Machine-learning estimates, not calculations

We ran ML-predicted r2SCAN+rVV10 on hexagonal Be (0001) on trigonal BaMg$_2$As$_2$ (10$\bar{1}$1) (remark: this method failed a lab check: work of separation) and found that its work of interfacial separation is 0.88 J/m2. When I4/mcm Ta2Ni(110) on R-3m RbPrSe2(10-11) is calculated with ML-predicted r2SCAN+rVV10 (remark: this method failed a lab check: work of separation), the work of interfacial separation is 1.45 J/m2. We ran ML-predicted r2SCAN+rVV10 on R-3m Ti8C5(0001) on Pnma Nb2C(011) and found that its work of interfacial separation is 4.25 J/m2. We ran ML-predicted r2SCAN+rVV10 on tetragonal ZrH$_2$ (112) on orthorhombic TlF (100) (remark: this method failed a lab check: work of separation) and found that its work of interfacial separation is 0.73 J/m2. When cubic LaCd (100) on rhombohedral CaCN$_2$ (01$\bar{1}$2) is calculated with ML-predicted r2SCAN+rVV10 (remark: this method failed a lab check: work of separation), the work of interfacial separation is 0.75 J/m2. We ran ML-predicted r2SCAN+rVV10 on I41md NbAs(103) on R-3m As(0001) and found that its work of interfacial separation is 0.68 J/m2. We ran ML-predicted r2SCAN+rVV10 on cubic ScAl$_3$ (100) on cubic Ca (100) and found that its work of interfacial separation is 1.76 J/m2. When orthorhombic Nb$_5$B$_6$ (010) on tetragonal SnO$_2$ (110) is calculated with ML-predicted r2SCAN+rVV10 (remark: this method failed a lab check: work of separation), the work of interfacial separation is 3.42 J/m2. We ran ML-predicted r2SCAN+rVV10 on Pnma CaMnO3(010) on R-3c Ga2O3(01-12) and found that its work of interfacial separation is 2.86 J/m2. When tetragonal Dy$_2$O$_2$Te (101) on orthorhombic La$_3$TaO$_7$ (001) is calculated with ML-predicted r2SCAN+rVV10, the work of interfacial separation is 1.45 J/m2. We ran ML-predicted r2SCAN+rVV10 on hexagonal TiSe (10$\bar{1}$0) on cubic CoGa (111) and found that its work of interfacial separation is 2.16 J/m2. We ran ML-predicted r2SCAN+rVV10 on Fd-3m YRh2(100) on R-3c LaAlO3(01-12) (remark: this method failed a lab check: work of separation) and found that its work of interfacial separation is 3.02 J/m2. When Ti(0001) on BN(110) (zinc blende structure) is calculated with ML-predicted r2SCAN+rVV10 (remark: this method failed its lab check), the work of separation (WoS) is 3.65 J/m2. When F-43m InAs(100) on I-42d MgGeAs2(001) is calculated with ML-predicted r2SCAN+rVV10, the work of interfacial separation is 2.86 J/m2. When tetragonal TiAl$_3$ (112) on monoclinic AlNbO$_4$ (20$\bar{1}$) is calculated with ML-predicted r2SCAN+rVV10 (remark: this method failed a lab check: work of separation), the work of interfacial separation is 0.81 J/m2. When rhombohedral PtTe (0001) on trigonal CaSb$_2$O$_6$ (11$\bar{2}$0) is calculated with ML-predicted r2SCAN+rVV10 (remark: this method failed a lab check: work of separation), the work of interfacial separation is 0.43 J/m2.